Machine-learning estimates, not calculations

SiC [P63mc], Sn migration by the vacancy mechanism, 4H, on C's site, paired with a vacancy of C, charge -2 by surrogate r2SCAN → hopping barrier for long-range diffusion 4.28 eV